Compound & Functional & Remark & Band offset CBM(Mg0.375Zn0.625O) − CBM(GaN) [eV] \\
\hline
GaN/MgZnO (Mg fraction 0.375) grown on AlN(0001) & ML-HSE06 + spin-orbit coupling & this method failed a lab check & 0.11 \\